Rough figures, taken from calculations and perturbed at random.

Next is the Ga(Si)–C(O) complex in α-quartz silica (remark: C_O–Ga_Si(+1) has rearranged away from the named sites; C_O–Ga_Si can rearrange into a lower defect), where approximate HSE06 puts the (0/+) donor level above the valence band at about 4.06 eV.
The approximate PBE0 functional places the (+/2+) double donor level above the valence band for the Li(Ga)–Be(Ga) complex in monoclinic gallium(III) oxide (remark: the host may rearrange around Be_Ga–Li_Ga(+2); the host may rearrange around Be_Ga–Li_Ga(+1)) at about 0.7 eV.
The approximate r2SCAN (Ansatz, relaxing) data give the segregation energy per point defect for the Σ = 11 (113) boundary in iridium with phosphorus segregated to the large-volume substitutional site as -2.0 eV.
The valence band offset ΔE_v (positive if lower in the substrate) for a CsAu(110)/MoSe2(0001) stack, according to approximate r2SCAN+rVV10 with HSE06 band edges, is about 1.3 eV.
With exchange and correlation described by approximate r2SCAN, the energy at the top of the highest solute-atom jump for Sr migration by the vacancy mechanism in HfO2 (Pca21, polar orthorhombic, on Hf's site, paired with a vacancy of Hf, charge -6) is about 2.9 eV.
Using approximate HSE06, we find that the association energy (neutral pair from neutral constituents, isolated defects minus complex) for the H(i)–N(S) complex in 2H-molybdenum disulphide is about 3.49 eV.
Checked the approximate r2SCAN+rVV10 with HSE06 band edges valence band offset ΔE_v (positive if lower in the substrate) for Cc Cu2GeS3(010) on Fm-3m MgO(100) and got about 2.41 eV.
With the approximate HSE06 functional, the association energy (E_F at midgap, isolated defects minus complex) for the V(Al)–N(O) complex in θ-aluminum oxide (remark: N_O–v_Al can rearrange into a lower defect; v_Al(-3) may not be converged) works out to -0.55 eV.
Property: conduction band offset ΔE_c (positive if lower in the first layer); system: the ZnSe/HgZnS (Hg content 12.5%) interface grown on ZnSe(001); approximate HSE06 with spin–orbit coupling value: about -0.13 eV.
